Neural-network predictions for known or invented materials:

According to ML-r2SCAN+rVV10, La2SnSe4 (Cmcm) has a ΔE(VB1–VB2) of 0.03 eV.
At the ML-r2SCAN+rVV10 level, In2SiSe (I-42d) shows a ΔE(VB1–VB2) of 0.00 eV.